C9H10O4 [P-1] by ML-r2SCAN+rVV10 => bulk modulus 14.4 GPa
monoclinic C12H16N2O6S2 [P2_1/c, no. 14] by ML-r2SCAN+rVV10 => bulk modulus 16.4 GPa